| Crystal | Space group | Case | Functional | Remark | Result |
|---|---|---|---|---|---|
| InAsSe3 | Pnma, no. 62 | (001) facet | ML-DFT-r2SCAN | - | VBM depth below vacuum 5.70 eV |
| hexagonal PtSb(10-11) on rhombohedral PdCoO2(01-12) | - | - | ML-r2SCAN+rVV10 | this method failed a lab check | interface separation energy 1.59 J m⁻² |
| orthorhombic YAlO3(110) deposited on trigonal MgO2H2(0001) | - | - | ML-r2SCAN+rVV10 with HSE06 band edges | - | valence band offset of the film with respect to the substrate 0.49 eV |
| CaMnBeP2 | P3m1, no. 156 | P vacancy (V_{P}) | ML-DFT-HSE06 | further charges may be stable | donor level (1+/0) above Ev 1.11 eV |
| amorphous SiSeS (atomic ratio Si:Se:S = 30:22:48) | - | - | ML-r2SCAN+rVV10 | a learned potential made the glass | Young modulus 11.9 GPa |
| monolayer MoSi2N4 supported on Ni(111) | - | - | ML-r2SCAN+rVV10 with HSE06 band edges | this method failed a lab check | electron injection barrier 0.23 eV |
| MgMoO4 | C2/m, no. 12 | (110) facet, from the bulk band edges | ML-DFT-HSE06 | - | VBM depth below vacuum 8.03 eV |
| BiSb7Te12 | C2/m | Sn on Sb's site, in the growth that favours it most | ML-r2SCAN+rVV10 with HSE06 band edges | further charges may be stable | formation energy with the Fermi level at midgap -0.22 eV |
| TiCu2Al/ZnO(000-1) | - | - | ML-r2SCAN with HSE06 band edges | this method failed a lab check | electron injection barrier 0.21 eV |
| amorphous Si–B–Ti–Ge–O (18.9 at.% Si, 10.2 at.% B, 3.2 at.% Ti, 2.8 at.% Ge and 65 at.% O) | - | - | ML-r2SCAN+rVV10 | a learned potential made the glass | Young modulus 47.7 GPa |
| Al0.6875Ga0.3125As/In0.875Al0.125P heterojunction, coherently strained to (001)-oriented In0.4375Ga0.5625As | - | - | ML-HSE06+SOC | this method failed a lab check | valence band offset of the first layer with respect to the second layer 0.27 eV |
| amorphous SiTeSe (atomic ratio Si:Te:Se = 26:49:25) | - | - | ML-r2SCAN with HSE06's shift | a learned potential made the glass; this method failed a lab check | estimated Eg (Tauc) 1.19 eV |
| NaPdClO6 | P312 | - | ML-DFT-HSE06 | - | estimated energy gap 3.23 eV |
| amorphous Al51Nb23Hf18Sc8 oxide | - | - | ML-r2SCAN with HSE06's shift | a learned potential made the glass; this method failed a lab check | estimated Eg (Tauc) 4.47 eV |
| MgP2O6 | Cc, no. 9 | - | ML-DFT-r2SCAN | - | effective mass of a hole (m*h) 8.7 m0 |
| Co2CuGa8 | P4/mmm, no. 123 | - | ML-DFT-r2SCAN | - | modulus of elasticity in shear 46.2 GPa |
| K2Ce2MgSe6 | C2/m, no. 12 | - | ML-DFT-HSE06 | - | optical permittivity ε_opt 5.48 |
| amorphous Zr–Nb–La–O (16.7 at.% Zr, 12.6 at.% Nb, 2.2 at.% La and 68.4 at.% O) | - | - | ML-r2SCAN with HSE06's shift | a learned potential made the glass; this method failed a lab check | estimated Eg (Tauc) 4.40 eV |
| Cu2MgSiTe4 | I-42m, no. 121 | P-on-Si substitution (P_{Si}) | ML-DFT-HSE06 | further charges may be stable | donor level (1+/0) above Ev 0.67 eV |
| Sr2TeS | R-3m, no. 166 | - | ML-r2SCAN+rVV10 | without LO-TO splitting | top zone-centre optical mode 212 cm^-1 |
| Cs2Zn(SO4)2·6H2O | P21/c, no. 14 | - | ML-DFT-r2SCAN | - | conduction-band effective mass 0.51 m0 |
| Ba16Sn7GeO32 | C2/m, no. 12 | - | ML-DFT-HSE06 | - | estimated energy gap 4.26 eV |
| Sr2AuO2F | R-3m, no. 166 | (12-32) facet, from the bulk band edges | ML-DFT-r2SCAN | - | VBM depth below vacuum 4.38 eV |
| C14H13N3O | P21, no. 4 | (102) facet, from the bulk band edges | ML-DFT-HSE06 | - | VBM depth below vacuum 5.90 eV |
| Ca4TcN4 | P-1, no. 2 | (221) facet | ML-DFT-r2SCAN | - | VBM depth below vacuum 2.51 eV |
| Ca3ZnGe5O14 | P321, no. 150 | - | ML-r2SCANh | - | low-frequency dielectric constant 16.4 |
| LaHO | P4/nmm, no. 129 | - | ML-DFT-r2SCAN | - | ΔEf -2.40 eV per atom |
| Ca3Au4In | R-3m, no. 166 | - | ML-r2SCAN+rVV10 | - | ΔEf -0.73 eV per atom |
| YAl11N14 | Cmc21 | (100) surface | ML-r2SCAN+rVV10 | - | surface energy γ 2.04 J m⁻² |
| SnGeS2 | Pmc21, no. 26 | - | ML-r2SCAN+D4 | - | ΔEf -0.40 eV per atom |
| amorphous Si–Mg–Sr–O–N (20.8 at.% Si, 14.4 at.% Mg, 7.2 at.% Sr, 46 at.% O and 11.5 at.% N) | - | - | an ML model of a learned potential | - | specific mass 3.11 g/cm3 |
| Cs2PbCdBr6 | Fm-3m, no. 225 | - | ML-r2SCAN+rVV10 | - | r2SCAN-BTE orientationally averaged lattice thermal conductivity at 300 K in the isotopically pure limit 0.49 W/m-K |